Machine-learning estimates, not calculations

compound & space group & system & method & remark & result \\
\hline
GaSb & - & interstitial Co atoms [+3], zinc-blende & surrogate r2SCAN & - & hopping barrier for long-range diffusion 0.73 eV \\
InGaZnO4 & P2/m & Re_Ga-Ti_In pair, an ordered alloy & surrogate HSE06 & - & binding energy (Fermi level at the conduction band's bottom) 0.11 eV \\
rhombohedral LaAlO3 & - & In at a site normally held by Al directly beside interstitial H & surrogate HSE06 & shallow levels aren't counted & transition level for +1/-1 relative to the VBM 4.21 eV \\
silicon & - & one Cu atom in an interstitial position and one H atom in an interstitial position on neighbouring sites & ML-HSE06 & - & binding energy for all-neutral constituents 1.68 eV \\
tetragonal SrTiO3 & - & nearest-neighbour configuration of Ca occupying one Sr site and Y occupying one Ti site & ML-predicted HSE06 & - & energy released by the reaction Ca_Sr(0) + Y_Ti(-1) → Ca_Sr–Y_Ti(-1) -0.12 eV \\
cubic BN & - & substitutional Ge on the B site and the Ba-on-B substitution on neighbouring sites & ML-HSE06 & - & binding energy of the pair in charge state -2 0.24 eV \\
zinc-blende AlAs & - & substitutional La on the Al site in the first coordination shell of substitutional Sn on the Al site & ML-estimated HSE06 & - & binding energy, neutral complex from neutral partners -0.01 eV \\
wurtzite GaN & P63mc & first-neighbour pair formed by the Ni_i defect and one Al atom in place of a host Ga atom & estimated HSE06 & shallow levels aren't counted & +2/+1 ionization level above the VBM 0.82 eV \\
rock-salt MgO & - & nearest-neighbour configuration of the F interstitial and Ge on the Mg sublattice & surrogate HSE06 & - & binding energy of the complex formed via Ge_Mg(-2) + F_i(-1) → Ge_Mg–F_i(-3) -0.44 eV \\
wurtzite AlN & - & 1NN complex of the Fe_Al substitutional defect with the Sc_Al substitutional defect & estimated HSE06 & shallow levels aren't counted & (+1/0) level measured from the valence band maximum 0.49 eV \\
beta-Si3N4 & P63/m & interstitial O next to interstitial vanadium (V, which isn't a vacancy) & surrogate HSE06 & shallow levels aren't counted & (2+/+) level relative to the valence band maximum 0.92 eV \\
germanium & - & Ge-site Nb with an adjacent Ge vacancy [-1] & ML-HSE06 & - & migration barrier 1.78 eV \\
anatase TiO2 & I41/amd & Fe_Ti-V_O pair & estimated HSE06 & - & stabilization energy of the pair in Fe_Ti(+1) + v_O(+2) → Fe_Ti–v_O(+3) -0.07 eV \\
rutile SnO2 & - & B replacing a Sn atom next to a Mg atom occupying a Sn site & ML-predicted HSE06 & - & stabilization energy of the pair in B_Sn(-1) + Mg_Sn(-1) → B_Sn–Mg_Sn(-2) 0.47 eV \\
GaAs & - & interstitial C in charge state +2, zinc-blende & ML-predicted r2SCAN & - & migration barrier 0.96 eV \\
bixbyite In2O3 & - & P at an O site beside Mo on the In site & ML-HSE06 & - & binding energy for Mo_In(+2) + P_O(0) → Mo_In–P_O(+2) 1.76 eV \\
zinc-blende ZnSe & - & Li replacing a Zn atom next to Sb at a Zn site & ML-estimated HSE06 & shallow levels aren't counted & 0/-1 thermodynamic level (from VBM) 2.28 eV \\
ZnTe & F-43m & Zn on Te's site next to interstitial Cr & surrogate HSE06 & - & association energy for Zn_Te(+2) + Cr_i(0) → Zn_Te–Cr_i(+2) 0.6 eV \\
zinc-blende CdTe & - & complex of the Sr-on-Cd substitution and interstitial O at nearest-neighbour separation & estimated HSE06 & - & pair binding energy at total charge 0 0.28 eV \\
HfO2 & Pca21 & La_Hf substitution paired with a W_Hf substitution & ML-HSE06 & - & binding energy evaluated at the host's own trapped hole's level -0.06 eV \\
In0.5Ga0.5As, with In and Ga in alternate (001) planes (the real alloy is mostly random) & - & nearest-neighbour configuration of Mo occupying one In site and a single Ti atom replacing In & estimated HSE06 & - & binding energy (positive if they attract) (Fermi level at the valence band's top) -0.25 eV \\
sinoite (Si2N2O) & - & Al_Si-F_i pair & ML-estimated HSE06 & - & binding energy (Fermi level at mid-gap) -0.52 eV \\
α-SnO & P4/nmm & As_Sn-As_Sn complex & ML-HSE06 & shallow levels aren't counted & +2/0 charge-state transition energy above the VBM 0.21 eV \\
4H-SiC & - & extra, interstitial Be atom next to an extra, interstitial Cl atom & estimated HSE06 & - & binding energy (attraction positive) for Be_i(0) + Cl_i(+1) → Be_i–Cl_i(+1) 1.42 eV \\